Surrogate-model predictions for possibly hypothetical materials

Within ML-r2SCAN meta-GGA, GeCu$_{4}$Au$_{5}$ (P4/mmm) is found to have a formation energy from the elements of 0.0 eV atom⁻¹.